Surrogate-model predictions

estimated HSE06 run on α-quartz SiO2 (P3221), nearest-neighbor pair of Na replacing a Si atom and substitutional C on the O sublattice (remark: shallow levels aren't counted) finished: transition level above valence band (-2/-3) = 6.13 eV
ML-predicted HSE06 run on 3C-SiC (F-43m), Ge_Si-Sn_C pair (remark: shallow levels aren't counted) finished: E(+2/+1) − E_VBM = 0.29 eV
ML-HSE06 run on CuAu-I ordered InGaAs2 (P-4m2), vacancy on the Ga sublattice as a nearest neighbour of substitutional I on the As site, an ordered alloy (remark: shallow levels aren't counted) finished: ε(0/-1) referenced to the valence band edge = 0.11 eV
estimated HSE06 run on zinc-blende GaP (F-43m), complex of Cd in place of one Ga atom and a Sr atom occupying a Ga site (remark: shallow levels aren't counted) finished: transition level above valence band (0/-1) = 0.35 eV
ML-estimated HSE06 run on wurtzite BeO, Ca on Be's site next to a vacancy of Be (remark: shallow levels aren't counted) finished: thermodynamic 0/-1 level above the valence band = 2.3 eV
estimated HSE06 run on o-HfO₂ (Pca2₁), Hf-site Y next to interstitial vanadium (remark: shallow levels aren't counted) finished: (3-/4-) transition level above the valence band = 5.88 eV
ML-estimated HSE06 run on A-La2O3, F_O substitution next to P on the O site (remark: shallow levels aren't counted) finished: transition level above valence band (+8/+6) = 1.32 eV
ML-estimated HSE06 run on monoclinic Ga2O3, indium replacing a gallium atom paired with substitutional manganese on the gallium sublattice (remark: shallow levels aren't counted) finished: (0/-1) level measured from the valence band maximum = 2.78 eV
surrogate HSE06 run on bulk 2H-MoS2, O at a site normally held by S adjacent to one Ba atom in place of a host Mo atom (remark: shallow levels aren't counted) finished: energy of the -1/-2 transition above the valence band top = 0.81 eV
surrogate HSE06 run on h-BN (P63/mmc), Se on N's site next to Si on B's site (remark: shallow levels aren't counted) finished: +2/+1 ionization level above the VBM = 1.81 eV
estimated HSE06 run on germanium, complex of substitutional Ag on the Ge sublattice and a B atom occupying a Ge site (remark: shallow levels aren't counted) finished: ε(0/-1) above the valence band maximum = 0.11 eV
estimated HSE06 run on α-Al2O3, one P atom in place of a host Al atom paired with Cl on the O sublattice at nearest-neighbour distance (remark: shallow levels aren't counted) finished: position of the +3/+1 level above the VBM = 4.22 eV